Estimated by a model fitted to DFT

Crystal	Symmetry	Case	Method	Result
monoclinic HfO2	-	Sc substituting for Hf paired with a N atom at an interstitial site	ML-HSE06	pair binding energy at total charge 0 0.62 eV
monoclinic ZrO2	-	one Mg atom in place of a host Zr atom and Ca on the Zr sublattice side by side	ML-HSE06	energy gain upon Ca_Zr(0) + Mg_Zr(0) → Ca_Zr–Mg_Zr(0) 0.97 eV
bulk hexagonal BN	-	Mn_i interstitial beside an extra, interstitial Be atom	estimated HSE06	binding energy (positive if they attract) (Be_i(+1) + Mn_i(+1) → Be_i–Mn_i(+2)) 0.16 eV
zinc-blende GaAs	-	vacancy on the Ga sublattice adjacent to the Fe interstitial	ML-HSE06	binding energy with pair and constituents neutral 1.79 eV
bixbyite Y2O3	-	Sc on Y's site next to interstitial K	ML-predicted HSE06	binding energy (attraction positive) for Sc_Y(0) + K_i(+1) → Sc_Y–K_i(+1) 0.29 eV
quartz-type GeO2	-	complex of a P_O substitution and an extra, interstitial Cu atom	ML-predicted HSE06	binding energy (attraction positive) for P_O(-1) + Cu_i(-1) → P_O–Cu_i(-2) 0.5 eV
zinc-blende InP	F-43m	one La atom in place of a host In atom next to one Nb atom in place of a host In atom	estimated HSE06	E_B (neutral) 0.11 eV
crystalline InGaZnO4, with Ga and Zn ordered in rows	-	Be on In's site next to Ta on Ga's site	ML-predicted HSE06	binding energy associated with Be_In(-1) + Ta_Ga(+2) → Be_In–Ta_Ga(+1) 0.84 eV
α-quartz SiO2	-	nearest-neighbour pair of C occupying one Si site and the Be_i defect	estimated HSE06	binding energy for E_F pinned at the conduction band's bottom 2.77 eV
α-Al2O3	R-3c	Li on the Al sublattice next to Sn occupying one Al site	ML-estimated HSE06	fixed-charge binding energy for Li_Al(+1) + Sn_Al(+1) → Li_Al–Sn_Al(+2) 0.02 eV
bulk 2H-MoS2	-	Mg_Mo substitution paired with a vacancy on the S site	ML-HSE06	energy gain upon Mg_Mo(-2) + v_S(-1) → Mg_Mo–v_S(-3) 0.35 eV
4H-SiC	-	interstitial Li in the first coordination shell of the F_Si substitutional defect	ML-estimated HSE06	binding energy for E_F pinned at mid-gap 1.39 eV
diamond cubic Si	-	Pd_Si-Sc_Si complex	estimated HSE06	binding energy (positive if they attract) (Pd_Si(0) + Sc_Si(-1) → Pd_Si–Sc_Si(-1)) 0.84 eV
rutile TiO2	-	Cu in place of one Ti atom next to Fe at a Ti site	surrogate HSE06	binding energy associated with Cu_Ti(0) + Fe_Ti(+1) → Cu_Ti–Fe_Ti(+1) 0.37 eV
zinc-blende GaP	-	S-on-P substitution and a single I atom replacing P on neighbouring sites	ML-HSE06	binding energy (positive if they attract) (I_P(0) + S_P(+1) → I_P–S_P(+1)) 0.12 eV
HfZrO4	Pc	Sc_Zr substitutional defect in the first coordination shell of a single N atom replacing O, an ordered alloy	ML-estimated HSE06	binding energy at E_F = the host's own trapped hole's level 0.67 eV
wurtzite GaN	-	P on Ga's site next to interstitial F	estimated HSE06	complex binding energy, P_Ga(0) + F_i(-1) → P_Ga–F_i(-1) 0.8 eV
wurtzite BeO	-	F_O substitution paired with Zr replacing a Be atom	surrogate HSE06	binding energy (positive if they attract) (between neutral defects) 2.65 eV
CuAu-type InGaAs2	-	substitutional Hf on the In site directly beside I at a site normally held by As, an ordered alloy	surrogate HSE06	Fermi-level-dependent binding energy at the conduction band's bottom -0.28 eV
zircon-type HfSiO4	-	La_Hf-Sn_Si complex	estimated HSE06	energy lowering upon pairing, La_Hf(0) + Sn_Si(0) → La_Hf–Sn_Si(0) 0.07 eV
2H-WS2	P63/mmc	La_W-Be_i complex	ML-HSE06	binding energy for La_W(-1) + Be_i(+1) → La_W–Be_i(0) 1.59 eV
bulk 2H-WSe2	-	germanium on the tungsten site next to a vacant tungsten site	surrogate HSE06	pair binding energy (Ge_W(-2) + v_W(-1) → Ge_W–v_W(-3)) -0.12 eV
C	Fd-3m	complex of interstitial C and an extra, interstitial O atom	ML-predicted HSE06	complex binding energy, C_i(0) + O_i(-2) → C_i–O_i(-2) 2.99 eV
zinc-blende SiGe	F-43m	B on Si's site next to Lu on Ge's site, an ordered alloy	surrogate HSE06	pair binding energy (B_Si(-1) + Lu_Ge(-1) → B_Si–Lu_Ge(-2)) -0.1 eV
zinc-blende ZnSe	-	V_Se-O_i pair	estimated HSE06	binding energy (positive if they attract) (v_Se(0) + O_i(0) → v_Se–O_i(0)) 1.16 eV
zinc-blende AlAs	-	B substituting for Al paired with Ag substituting for Al at nearest-neighbour distance	ML-predicted HSE06	binding energy for Ag_Al(+1) + B_Al(0) → Ag_Al–B_Al(+1) 0.2 eV
2H-AlN	-	Mo on the Al sublattice paired with a single H interstitial at nearest-neighbour distance	estimated HSE06	association energy for Mo_Al(-1) + H_i(-1) → Mo_Al–H_i(-2) 0.23 eV
wurtzite ZnO	-	C on the O site paired with an In_Zn substitution	estimated HSE06	complex binding energy for total charge +1 0.23 eV
Cu2O	Pn-3m	first-neighbour pair formed by As on the O sublattice and the Hf_Cu substitutional defect	ML-predicted HSE06	charge-neutral pair binding energy 1.94 eV
fluorite CaF2	-	Sc_Ca substitution next to a Se_F substitution	estimated HSE06	binding energy of the neutral pair 5.18 eV
cubic Sc2O3	Ia-3	one Cu atom in an interstitial position as a nearest neighbour of Al occupying one Sc site	surrogate HSE06	binding energy (positive if they attract) (Al_Sc(0) + Cu_i(+2) → Al_Sc–Cu_i(+2)) 0.63 eV